Estimates, from a fitted model

Columns: ML-estimated lattice thermal conductivity [W/(m K)]; ML-estimated Debye temperature θ_D [K]; ML-estimated bulk modulus [GPa]; ML-estimated highest phonon frequency [cm⁻¹]; ML-estimated melting point T_m [K]
SnCo2Se4 = 3.13 263 69 256 1114
SnIrHf (P-62c, no. 190) = 4.17 247 170 216 2077
Al0.69In0.31As = 15.3 327 72 365 1476
Sr3GeN (Pnma, no. 62) = 1.61 275 49 355 1477
ErRu0.912Ni0.048Sb = 3.03 265 120 227 1873
Ca3.4Lu0.6Bi3 = 1.39 185 41 194 1619
CuIn0.3Al0.7Te2 = 3.98 216 50 320 1154
SnSbTe3 = 0.57 165 35 181 791
Ba6Ge2PbO4 = 0.77 210 47 430 1516
CuGaSF = 3.59 305 67 448 1118
SiSbSe3 = 1.36 201 33 547 887
PbVTa = 6.4 234 120 251 1571
AlSr3P3 = 1.87 312 49 391 1653
Zn2GeSe4 = 4.12 251 45 274 1233
Tm5Ge2Al2 = 3.54 283 78 289 1673
Cu0.98Mg0.192Mn0.768As = 1.93 252 75 281 1169
ZnLiBS3 = 4.70 370 55 755 1117
Ag2ZnGeSe4 = 0.492 197 51 273 1082
Ba2EuP2 = 1.30 207 37 205 1625
Pr0.9Fe0.12Ru3.88Sb12 = 1.56 265 100 239 1367
Ag2P2Zr = 2.53 277 100 366 1448
SnBTe3 = 1.20 166 29 725 827
CeNi1.72As1.4P0.6 = 4.60 317 100 335 1587
Bi3NdSe6 = 0.88 183 47 180 1210